Q: What does ML-r²SCAN give for Ir2NiGe (I4/mmm)?
A: The ħω_p is 5.05 eV.